1. SrMg₂As₂ (P3̄m1): ML-HSE06 with spin-orbit coupling where it matters, averaged at 300 K, over all directions mean hole mass in HSE06 0.54 mₑ
2. HfGeS₄ (Cmc2₁): ML-r²SCAN+rVV10 hole mass 0.70 m_e
3. BaCaYSbO₆ (F4̄3m): ML-r2SCAN hole mass 2.13 m_e
4. KLuBeF6 (P21/m): ML-r2SCAN hole mass 13.8 m_e